Estimates, from a fitted model

Columns: ML-estimated Debye temperature [K]; ML-estimated linear coefficient of thermal expansion [ppm/°C]
Ti₃Bi₂ is 210 13
V₃O₄ is 600 13
MgPdP is 290 15
Co₁.₇Fe₀.₃CrBi is 240 13
Y₁₀Ga₃Rh is 260 12
ZnPd0.3125Pt0.9375Y is 230 13
LaAgAl₄Si₂ is 390 12
O₄RhCa₂ (I4₁/acd, #142) is 450 10